{"compound": "glassy Si24.9La9.9Y4.8O37.4N23", "method": "an ML model of a learned potential", "density [g/cc]": 4.2}